Estimates, from a fitted model

Columns: ML-estimated fundamental band gap [electron-volts]; ML-estimated bulk modulus K [gigapascals]; ML-estimated formation enthalpy [eV/atom]; ML-estimated characteristic Debye temperature [K]
Eu2SeO6: 2.66, 110, -2.4, 356
Cu1.8Ni0.2O: 2.41, 120, -0.65, 203
LiCl0.98I0.02: 8.77, 33, -2.1, 393
Hg0.8Zn0.5S0.2O0.5: 1.42, 44, -0.62, 153
CuMnSi1.6Ge0.4O6: 2.71, 120, -2.3, 508
Mg0.02Cd0.98Te: 1.57, 41, -0.52, 158
Ca2BiAsO5.4S0.6: 3.06, 59, -2.2, 304
CsZn4(BO3)3: 3.20, 52, -2.2, 327